| crystal | method | remark | valence band lineup (first layer measured from the second layer) [eV] |
|---|---|---|---|
| In0.3125Ga0.6875Sb/In0.3125Ga0.6875As0.25Sb0.75 on In0.6875Al0.3125Sb(001) | ML-HSE06 + SOC | this method failed a lab check | 0.0 |
| interface of In0.1875Ga0.8125As0.9375Sb0.0625 with Al0.8125Ga0.1875P0.875Sb0.125 grown on GaP0.5625Sb0.4375(001) | ML-HSE06 + SOC | this method failed a lab check | 0.5 |
| interface of CdTe with Hg0.5Mg0.5S0.25Te0.75 grown on InSb(110) | ML-HSE06 + SOC | this method failed a lab check | 0.1 |
| interface of ZnMgTe (Zn fraction 0.5625) with InAlSb (In fraction 0.4375) grown on In0.25Ga0.75Sb(001) | ML-HSE06 + SOC | this method failed a lab check | -0.9 |